| Compound | Method | Remark | Φ_Bn [eV] |
|---|---|---|---|
| cubic YSe (100) contact on defect chalcopyrite ZnAl2Se4 (100) | ML-r²SCAN+rVV10 with HSE06 band edges | this method failed a lab check | 0.83 |